Estimates for ideal, clean interfaces

estimated r2SCAN+rVV10 predicts that tantalum nitride (112̄0) (P6̄m2)/tetragonal strontium hydride chloride (001) (remark: this method failed a lab check: work of separation) has a work of separation of 0.51 J/m^2.

estimated r2SCAN+rVV10 gives bct indium(001)/hexagonal cadmium sulfide (101̄0) (remark: this method failed a lab check: work of separation) a work of separation of 0.61 J/m^2.